Estimates for ideal, clean interfaces

Compound  Functional  Remark  Result
orthorhombic Ta$_{3}$S$_{2}$(010) grown on cubic AuZn(110)  surrogate r²SCAN+rVV10  -  separation work 0.75 J/m^2
orthorhombic TiGe$_{2}$(010) grown on fcc Co(111)  surrogate r²SCAN+rVV10  -  separation work 3.28 J/m^2
cubic Fe$_{4}$N(100) grown on α-MoB(001)  surrogate r²SCAN+rVV10  -  separation work 5.07 J/m^2
interface between La(001) and Ti$_{5}$Si$_{3}$(10$\bar{1}$0) (Mn5Si3 structure)  surrogate r²SCAN+rVV10  this method has passed no lab check, and failed one on pairs that react  ideal work of separation (W$_{sep}$) 2.42 J/m^2
Pm-3m HoTl(111) on Fm-3m LuS(100)  surrogate r²SCAN+rVV10  -  separation work 1.35 J/m^2
interface between Pd(001) and CaWO$_{4}$(112) (scheelite structure)  surrogate r²SCAN+rVV10  this method failed a lab check: a work of adhesion's change between two substrates  ideal work of separation (W$_{sep}$) 0.87 J/m^2
orthorhombic GeF$_{2}$(011) grown on half-Heusler ZrCoBi(110)  surrogate r²SCAN+rVV10  -  separation work 1.01 J/m^2
Fm-3m Pt(111) on Amm2 BaTiO3(100)  surrogate r²SCAN+rVV10  this method failed a lab check: work of separation  separation work 1.47 J/m^2
interface between NiAl(110) and Si$_{2}$N$_{2}$O(010) (sinoite structure)  surrogate r²SCAN+rVV10  this method failed its lab check  ideal work of separation (W$_{sep}$) 1.98 J/m^2
orthorhombic Ir$_{3}$Si$_{4}$(100) grown on orthorhombic MoO$_{3}$(100)  surrogate r²SCAN+rVV10  this method failed a lab check: work of separation  separation work 1.96 J/m^2
cubic Cu$_{3}$TaS$_{4}$(110) grown on perovskite GdScO$_{3}$(100)  surrogate r²SCAN+rVV10  -  separation work 1.11 J/m^2
cubic MgPd(110) grown on cubic SrPd$_{2}$(110)  surrogate r²SCAN+rVV10  -  separation work 2.29 J/m^2
Al(111) on Sr-ended SrSnO3(010) (orthorhombic perovskite structure)  surrogate r²SCAN+rVV10  this method failed a lab check: a work of adhesion's change between two substrates  ideal work of separation (W$_{sep}$) 1.28 J/m^2
interface between CoAl(110) and GaPO$_{4}$(01$\bar{1}$2) (berlinite structure)  surrogate r²SCAN+rVV10  this method failed a lab check: a work of adhesion's change between two substrates  ideal work of separation (W$_{sep}$) 1.24 J/m^2
tetragonal SrGa$_{4}$(112) grown on cubic CaSe(100)  surrogate r²SCAN+rVV10  this method failed a lab check: work of separation  separation work 0.72 J/m^2
bcc Ra(110) grown on cubic LaH$_{2}$(111)  surrogate r²SCAN+rVV10  -  separation work 0.69 J/m^2
rhombohedral Pd$_{20}$Te$_{7}$(01$\bar{1}$2) grown on hexagonal ZnS(10$\bar{1}$0) [4H polytype]  surrogate r²SCAN+rVV10  this method failed a lab check: work of separation  separation work 1.11 J/m^2
tetragonal Tb$_{2}$O$_{2}$Te(103) grown on cubic RbAu(110)  surrogate r²SCAN+rVV10  -  separation work 0.63 J/m^2
hcp Os(0001) grown on zinc-blende ZnTe(110)  surrogate r²SCAN+rVV10  this method failed a lab check: work of separation  separation work 1.84 J/m^2
P63/mmc AlTi4N3(0001) on P63/mmc Sr(0001)  surrogate r²SCAN+rVV10  -  separation work 2.13 J/m^2
orthorhombic ScGe(111) grown on cubic LaSe(100)  surrogate r²SCAN+rVV10  -  separation work 1.31 J/m^2
tetragonal TiAl(001) grown on orthorhombic Ta$_{3}$S$_{2}$(010)  surrogate r²SCAN+rVV10  -  separation work 2.7 J/m^2
hcp Tl(0001) grown on bcc Li(100)  surrogate r²SCAN+rVV10  -  separation work 1.14 J/m^2
fcc Pt(110) grown on cubic GaN(110)  surrogate r²SCAN+rVV10  this method failed a lab check: work of separation  separation work 2.64 J/m^2
Im-3m V(100) on Pnma CoB(001)  surrogate r²SCAN+rVV10  -  separation work 5.38 J/m^2
tetragonal Pd$_{4}$Se(100) grown on monoclinic Cu$_{2}$GeS$_{3}$(010)  surrogate r²SCAN+rVV10  this method failed a lab check: work of separation  separation work 2.13 J/m^2
interface between Sr(111) and ZrSiO$_{4}$(101) (zircon structure)  surrogate r²SCAN+rVV10  this method failed a lab check: a work of adhesion's change between two substrates  ideal work of separation (W$_{sep}$) 1.4 J/m^2
P63/mmc PtSn(10-10) on R-3m RbLuSe2(0001)  surrogate r²SCAN+rVV10  this method failed a lab check: work of separation  separation work 0.41 J/m^2
cubic FeRh(110) grown on hexagonal Co(10$\bar{1}$0)  surrogate r²SCAN+rVV10  -  separation work 4.85 J/m^2
P63/mmc AlTi4N3(0001) on P63/mmc Lu(10-11)  surrogate r²SCAN+rVV10  -  separation work 3.17 J/m^2
Pb(001) on Al-ended Ti2AlC(0001) (211 MAX structure)  surrogate r²SCAN+rVV10  this method has passed no lab check, and failed one on pairs that react  ideal work of separation (W$_{sep}$) 1.16 J/m^2
P63mc CdSe(0001)A on Pnma BaBr2(001)  surrogate r²SCAN+rVV10  -  separation work 0.34 J/m^2